Within ML-r²SCAN+rVV10 shifted to the HSE06 gap, Na2CdBr2Cl2 [I4/mmm] is found to have a refractive index at 589 nm of 1.79.